Machine-learning estimates, not calculations

With ML-predicted r2SCAN+rVV10, we obtain for an orthorhombic AuSn4(001)/trigonal GeO2(10-10) stack (remark: this method failed a lab check: work of separation) a separation work of 1.72 J/m².
Calculations on a wolframite-type ZnWO4(010)/orthorhombic Ag2SiO3(010) stack with ML-predicted r2SCAN+rVV10 yield a separation work of 0.82 J/m².
With ML-predicted r2SCAN+rVV10, we obtain for Fm-3m YB12(111) on Pnma TcP3(100) (remark: this method failed a lab check: work of separation) a separation work of 2.74 J/m².
Calculations on a bcc Cs(110)/cotunnite-type BaH2(001) stack with ML-predicted r2SCAN+rVV10 (remark: this method failed a lab check: work of separation) yield a separation work of 0.26 J/m².
Calculations on Pnma Co2Si(001) on I4/m Ti5Te4(110) with ML-predicted r2SCAN+rVV10 yield a separation work of 1.74 J/m².
Calculations on an AlB2-type YbSi2(11-20)/rhombohedral TlBiS2(0001) stack with ML-predicted r2SCAN+rVV10 (remark: this method failed a lab check: work of separation) yield a separation work of 0.61 J/m².
Calculations on the GaPO4(01−12) (berlinite type)/Mg(0001) interface with ML-predicted r2SCAN+rVV10 (remark: this method failed a lab check: a work of adhesion's change between two substrates) yield an ideal work of separation (W_sep) of 1.52 J/m².
With ML-predicted r2SCAN+rVV10, we obtain for a cubic LiZn(111)/cubic PbSe(111) stack (remark: this method failed a lab check: work of separation) a separation work of 1.25 J/m².
With ML-predicted r2SCAN+rVV10, we obtain for a hexagonal WN(0001)/hexagonal SrAg5(0001) stack a separation work of 3.26 J/m².
With ML-predicted r2SCAN+rVV10, we obtain for the YSi(010) (CrB type)/Au(111) interface (remark: this method has passed no lab check, and failed one on pairs that react) an ideal work of separation (W_sep) of 2.52 J/m².
Calculations on a CsCl-type TiRe(110)/tetragonal SrS2(100) stack with ML-predicted r2SCAN+rVV10 (remark: this method failed a lab check: work of separation) yield a separation work of 3.02 J/m².
With ML-predicted r2SCAN+rVV10, we obtain for Pm-3m YPd3(110) on P3221 SiO2(01-11) (remark: this method failed a lab check: work of separation) a separation work of 2.18 J/m².
Calculations on a body-centered cubic Mo(110)/orthorhombic Sr2Si(001) stack with ML-predicted r2SCAN+rVV10 (remark: this method failed a lab check: work of separation) yield a separation work of 2.14 J/m².
With ML-predicted r2SCAN+rVV10, we obtain for a cubic Ca(100)/cubic Ba2MgWO6(100) stack (remark: this method failed a lab check: work of separation) a separation work of 2.48 J/m².
With ML-predicted r2SCAN+rVV10, we obtain for a γ-Ni(100)/tetragonal Ba4Sb2O(001) stack (remark: this method failed a lab check: work of separation) a separation work of 1.65 J/m².
Calculations on a monoclinic Nb2Se(001)/orthorhombic Ba2ZnSb2(010) stack with ML-predicted r2SCAN+rVV10 (remark: this method failed a lab check: work of separation) yield a separation work of 0.7 J/m².
With ML-predicted r2SCAN+rVV10, we obtain for a tetragonal Pt2Si(101)/cubic SrCl2(110) stack (remark: this method failed a lab check: work of separation) a separation work of 0.65 J/m².
Calculations on Sb(0001) on SrMoO3(110) (cubic perovskite structure) with ML-predicted r2SCAN+rVV10 (remark: this method has passed no lab check, and failed one on pairs that react) yield an ideal work of separation (W_sep) of 0.55 J/m².
With ML-predicted r2SCAN+rVV10, we obtain for the Mo-terminated Mo3Si(110) (A15 type)/Ru(0001) interface (remark: this method has passed no lab check, and failed one on pairs that react) an ideal work of separation (W_sep) of 5.22 J/m².
With ML-predicted r2SCAN+rVV10, we obtain for a tetragonal Ag2BaGeS4(110)/trigonal Li2CeP2(0001) stack a separation work of 0.82 J/m².
With ML-predicted r2SCAN+rVV10, we obtain for the Ta2C(01−11) (anti-CdI2 type)/Ce(111) interface (remark: this method has passed no lab check, and failed one on pairs that react) an ideal work of separation (W_sep) of 3.15 J/m².
Calculations on a face-centered cubic Au(110)/orthorhombic MgB7(010) stack with ML-predicted r2SCAN+rVV10 (remark: this method failed a lab check: work of separation) yield a separation work of 3.21 J/m².
Calculations on a hexagonal VP(10-10)/trigonal Ta2C(01-11) stack with ML-predicted r2SCAN+rVV10 yield a separation work of 2.91 J/m².
With ML-predicted r2SCAN+rVV10, we obtain for a rhombohedral Bi3Se4(0001)/monoclinic TaSb2(20-1) stack a separation work of 0.31 J/m².
With ML-predicted r2SCAN+rVV10, we obtain for a monoclinic Ni3Sn4(001)/hexagonal WSe2(0001) stack (remark: this method failed a lab check: work of separation) a separation work of 0.59 J/m².
With ML-predicted r2SCAN+rVV10, we obtain for C2/m NbTe2(20-1) on R-3m CdCl2(0001) (remark: this method failed a lab check: work of separation) a separation work of 0.25 J/m².
Calculations on a rhombohedral BaSnF6(11-20)/trigonal BaMg2Sb2(0001) stack with ML-predicted r2SCAN+rVV10 yield a separation work of 0.6 J/m².
Calculations on a tetragonal TiGa3(101)/hexagonal ScB2(0001) stack with ML-predicted r2SCAN+rVV10 yield a separation work of 4.16 J/m².
With ML-predicted r2SCAN+rVV10, we obtain for Pm-3n W(100) on Fd-3m Si(100) (remark: this method failed a lab check: work of separation) a separation work of 4.43 J/m².
With ML-predicted r2SCAN+rVV10, we obtain for a MgCu2-type ScNi2(100)/hexagonal NbN(10-10) stack a separation work of 3.19 J/m².
With ML-predicted r2SCAN+rVV10, we obtain for P42/nmc HfO2(100) on P2/c ZnWO4(010) a separation work of 1.17 J/m².
Calculations on a face-centered cubic Al(100)/rhombohedral LaCuO2(01-12) stack with ML-predicted r2SCAN+rVV10 (remark: this method failed a lab check: work of separation) yield a separation work of 1.2 J/m².